Machine-learning estimates for known or invented materials.

[ML-HSE06 hybrid DFT] La2SiO5 (space group P21/c), Ca at the La position (CaLa) (remark: further charges may be stable): (0/-1) thermodynamic transition level above the valence band edge = 0.75 eV
[ML-r2SCAN with HSE06 band edges] Li3SbO4 (space group P2/c), Si at the Sb position (SiSb) (remark: further charges may be stable): (0/-1) thermodynamic transition level above the valence band edge = 1.79 eV
[ML-r2SCAN with HSE06 band edges] In3AlO6 (space group R-3), Ir at the Al position (IrAl) (remark: further charges may be stable): (0/-1) thermodynamic transition level above the valence band edge = 3.59 eV
[ML-r2SCAN+rVV10 with HSE06 band edges] Bi2Te3 (space group R-3m), Cr at the Bi position (CrBi) (remark: further charges may be stable): (0/-1) thermodynamic transition level above the valence band edge = 0.67 eV
[ML-HSE06 hybrid DFT] BaSr4Au2O8 (space group I4/mmm), Li on Sr's site (remark: further charges may be stable): (0/-1) thermodynamic transition level above the valence band edge = 0.38 eV
[ML-r2SCAN with HSE06 band edges] Be2Ge2As3P (space group C2), C at the P position (CP) (remark: further charges may be stable): (0/-1) thermodynamic transition level above the valence band edge = 0.03 eV
[ML-r2SCAN with HSE06 band edges] Tb2O3 (space group C2/m), Mg at the Tb position (MgTb) (remark: further charges may be stable; 4f levels left out): (0/-1) thermodynamic transition level above the valence band edge = 0.89 eV
[ML-r2SCAN with HSE06 band edges] AgScSiS4 (space group I-4), Sn at the Sc position (SnSc) (remark: further charges may be stable): (0/-1) thermodynamic transition level above the valence band edge = 1.85 eV
[ML-HSE06 hybrid DFT] RbDyO2 (space group R-3m), N at the O position (NO) (remark: further charges may be stable; 4f levels left out): (0/-1) thermodynamic transition level above the valence band edge = 2.41 eV
[ML-HSE06 hybrid DFT] BiI3 (space group P-31m), Al on Bi's site (remark: further charges may be stable): (0/-1) thermodynamic transition level above the valence band edge = 2.72 eV
[ML-HSE06 hybrid DFT] InPO4 (space group I-4), O vacancy (remark: further charges may be stable): (0/-1) thermodynamic transition level above the valence band edge = 5.21 eV
[ML-HSE06 hybrid DFT] AgIrO2 (space group C2/m), O vacancy (remark: further charges may be stable): (0/-1) thermodynamic transition level above the valence band edge = 1.22 eV
[ML-DD-RSH-CAM] La4Ti5Te3O24 (space group P1), K at the Te position (KTe) (remark: further charges may be stable): (0/-1) thermodynamic transition level above the valence band edge = 1.82 eV
[ML-HSE06 hybrid DFT] CsSSe3 (space group P21/c), Cs vacancy (VCs) (remark: further charges may be stable): (0/-1) thermodynamic transition level above the valence band edge = 0.24 eV
[ML-r2SCAN with HSE06 band edges] Mg5ZnO6 (space group C2/m), Fe at the Zn position (FeZn) (remark: further charges may be stable): (0/-1) thermodynamic transition level above the valence band edge = 5.33 eV
[ML-HSE06 hybrid DFT] orthorhombic BaGeO3, N at the O position (NO) (remark: further charges may be stable): (0/-1) thermodynamic transition level above the valence band edge = 2.29 eV